Estimates, from a fitted model

For each compound: ML-estimated modulus of compression [GPa]; ML-estimated Debye temperature [kelvins]; ML-estimated atomic volume Ω [Å³]; ML-estimated total thermal conductivity [W/(cm K)]
CuS4Y2 (I4/mmm): 78 291 21.5 0.0202
Sr3(AsS4)2: 36 260 24.8 0.0127
Sr₃Ge₂: 37 228 32.4 0.0108
HoZr2: 68 231 25.7 0.136
AlCrO₃: 240 819 9.02 0.082
BaAs₂F₁₂: 18 214 14.84 0.0130
CNiTi: 230 610 10.47 0.113
MgMnSn: 47 275 20.8 0.051
VBO4: 34 460 11.98 0.108
MnAsSe₃: 33 195 23.8 0.0341
Ti₃Ge: 120 375 16.29 0.125
La₂Co₂Sb: 60 217 23.4 0.0307
CaOsGe₃: 100 268 19.27 0.070
LaCs₂TiFeS₆: 33 220 27.2 0.0067
V₂InC: 170 477 13.27 0.284
Y₂Sn: 63 280 28.2 0.0377